Ga$_{3}$Cu$_{3}$Te$_{4}$Se$_{2}$ (C2, no. 5), Zn-on-Ga substitution by ML-HSE06 (remark: further charges may be stable) -> (0/1-) CTL above the VBM 0.01 eV